Values estimated by a neural network for known or invented materials

According to ML-RPBE, the (10-2) surface of AgHI2O2 in P2_1/c has an Ead of C using RPBE of 4.56 eV.
According to ML-DFT (r2SCAN), the (0001) surface of Pd5Ge in P-3m1 has an adsorption energy of NH3 calculated with the r²SCAN functional of -0.84 eV.
At the ML-RPBE level, the (101) surface of PdPtSe2 in P42/m shows an Ead of O using RPBE of 1.77 eV.
According to an ML model of the study of adsorption in HSE06+D4 (starting from r2SCAN's structures), the (111) surface of LiLa4ReBi2O13 in P4/mmm has an adsorption energy E_ads of OH calculated using HSE06 with the D4 dispersion correction of 0.90 eV.
At the ML-DFT (r2SCAN) level, the (101) surface of ZrO2 in P4_2/mnm shows a meta-GGA (r2SCAN) adsorption energy for *O of 2.22 eV.
According to ML-RPBE, the (0001) surface of Cs5Se8 in P63/mmc has an OH adsorption energy (RPBE) of 0.60 eV.
According to ML-DFT (r2SCAN), the (113) surface of Ni9CdSb2 in P4/mmm has a meta-GGA (r2SCAN) adsorption energy for *N of -0.39 eV.
According to ML-BEEF-vdW, on RPBE's structures, the (121) surface of NbAu4 in I4/m has an E_ads(N) from BEEF-vdW of -0.48 eV.
At the ML-DFT (r2SCAN) level, the (100) surface of Tb3Tc2Ge4 in C2/m shows a meta-GGA (r2SCAN) adsorption energy for *C of 2.18 eV.
According to an ML model of the study of adsorption in HSE06+D4 (starting from r2SCAN's structures), the (10-12) surface of Mg2Ti2CrO7 in P-3m1 has a ΔE_H* (HSE06+D4) of -0.52 eV.
At the ML-RPBE level, the (301) surface of Pa10Mn3Zn8Pd18 in P4_2/mnm shows an OOH adsorption energy (RPBE) of 2.04 eV.
According to ML-RPBE, the (0001) surface of HfNb3S6 in P6_322 has a CO adsorption energy (RPBE) of -1.23 eV.
At the ML model of the study of adsorption in HSE06 (starting from r2SCAN+rVV10's structures) level, the (211) surface of Ba3Mg11 in Immm shows a HSE06 ΔE_ads(O) of -2.33 eV.
According to ML-RPBE, the (012) surface of SmAg3Bi2O6 in P2_1/m has an Ead of N using RPBE of 2.61 eV.
At the ML model of the study of adsorption in HSE06+D4 (starting from r2SCAN+rVV10's structures) level, the (312) surface of Ti2RuPdSb2 in I-42d shows a ΔE_H* (HSE06+D4) of -0.89 eV.
According to an ML model of the study of adsorption in HSE06 (starting from r2SCAN's structures), the (100) surface of CaAl7ZnGa7Se23 in C2/m has a HSE06 ΔE_ads(H) of 0.68 eV.
According to an ML model of the study of adsorption in HSE06 (starting from r2SCAN's structures), the (111) surface of Mg6GeSb in P4/nmm has an adsorption energy E_ads of OH calculated with the HSE06 hybrid functional of -1.63 eV.
According to an ML model of the study of adsorption in HSE06+D4 (starting from r2SCAN+rVV10's structures), the (0001) surface of Cs2ZrF6 in P-3m1 has a ΔE_H* (HSE06+D4) of 2.09 eV.
According to an ML model of the study of adsorption in HSE06+D4 (starting from r2SCAN's structures), the (01-1) surface of K2Rb3NaLi6S6 in P1 has a ΔE_O* (HSE06+D4) of 1.26 eV.
According to ML-RPBE, the (100) surface of BaTbPt4 in F-43m has an Ead of N using RPBE of 0.40 eV.
According to ML-RPBE, the (10-10) surface of IrPd7As2Ge6 in P-3m1 has an Ead of H using RPBE of -0.12 eV.
According to ML-RPBE, the (041) surface of Er5Ni2Te2 in Cmcm has a COOH adsorption energy (RPBE) of -2.19 eV.
According to an ML model of the study of adsorption in HSE06+D4 (starting from r2SCAN+rVV10's structures), the (0001) surface of Tl2InBr5 in P6_3/mmc has an adsorption energy E_ads of CO calculated using HSE06 with the D4 dispersion correction of -0.12 eV.
According to an ML model of the study of adsorption in HSE06+D4 (starting from r2SCAN's structures), the (10-17) surface of Hf5Al4GeN4O6 in R-3m has a ΔE_N* (HSE06+D4) of -1.12 eV.
According to an ML model of the study of adsorption in HSE06+D4 (starting from r2SCAN+rVV10's structures), the (0001) surface of CaBi2Te4 in R-3m has an adsorption energy E_ads of CO calculated using HSE06 with the D4 dispersion correction of -0.14 eV.
At the ML model of the study of adsorption in HSE06 (starting from r2SCAN's structures) level, the (110) surface of TmLuSiO5 in Pbcn shows an adsorption energy E_ads of H2O calculated with the HSE06 hybrid functional of -1.08 eV.
At the ML-BEEF-vdW, on RPBE's structures level, the (103) surface of SmFe2Si2 in I4/mmm shows an E_ads(H) from BEEF-vdW of -0.14 eV.
At the ML model of the study of adsorption in HSE06 (starting from r2SCAN's structures) level, the (01-1) surface of BaAg5S4 in P-1 shows a HSE06 ΔE_ads(H) of -0.44 eV.
According to an ML model of the study of adsorption in HSE06+D4 (starting from r2SCAN's structures), the (112) surface of Ca3SeS2 in Immm has a ΔE_S* (HSE06+D4) of 0.40 eV.
According to ML-RPBE, the (110) surface of Ni8Pt in I4/mmm has an Ead of H using RPBE of -0.41 eV.
According to ML-RPBE, the (001) surface of La5Ni4 in C2/m has an Ead of C using RPBE of 2.29 eV.
According to an ML model of the study of adsorption in HSE06+D4 (starting from r2SCAN's structures), the (100) surface of V2Sb3O10 in P1 has an adsorption energy E_ads of OH calculated using HSE06 with the D4 dispersion correction of 0.81 eV.